A fitted model's guesses for real and hypothetical materials:

Compound & Symmetry & System & Theory & 90% thermal conductivity accumulation frequency [cm-1] \\
\hline
CuBe3AlO5 & P63mc & calculated at 300 K & ML-r²SCAN & 546 \\
Sr2MnH6 & Fm-3m & calculated at 300 K & ML-r²SCAN & 123 \\
BaSrAg2P2 & P-3m1 & calculated at 300 K & ML-r²SCAN & 112 \\
La2YGaW2O11 & Pmm2 & calculated at 300 K & ML-r²SCAN+U & 219 \\